Surrogate-model predictions for possibly hypothetical materials (not first-principles results)

ML-r²SCAN with hybrid band edges run on amorphous Sm0.6Ti0.4O1.7 on monolayer MoS2 (remark: a learned potential made the glass; this method failed a lab check; 4f levels left out) finished: CBO (Sm0.6Ti0.4O1.7 relative to MoS2) = 2.7 eV
ML-r²SCAN run on AgBaSi(100) in P2_13 finished: work function Φ = 2.9 eV